Learned estimates of DFT results for materials that may not exist (not calculations).

formula, space group, system, method, remark, result
Ca4Pt3Cu, "Pmm2, no. 25", -, ML-DFT (r2SCAN), -, B_0 61 GPa
"Fm-3m PrH2(110) on Fd-3m ZnAl2O4(100), fit 3", -, -, ML-r2SCAN+rVV10, this method failed a lab check, work of separation per unit area 2.6 J m-2
In(101) on PtSi(111) (MnP structure), -, -, ML-r2SCAN+rVV10, this method failed a lab check, interface separation energy 1.7 J m-2
InTa8Pt8AuGa9, P31m, -, ML-hybrid DFT (HSE06), -, predicted band-gap energy 1.1 eV
Sc5MgB4C4, "R-3m, no. 166", -, ML-DFT (PBEsol), -, ρ(300 K) 22 μΩ·cm
BL HfTiS4, -, -, ML-r2SCAN+rVV10, this method failed a lab check, separation energy per unit area 0.29 J m-2
Mg2Zn, "P-3, no. 147", (11-20) slab, ML-DFT (r2SCAN), -, surface energy γ 0.8 J m-2
BaRa2Pt3S9, "C2/c, no. 15", "(100) slab, from the bulk band edges", ML-hybrid DFT (HSE06), -, ionization energy 5.1 eV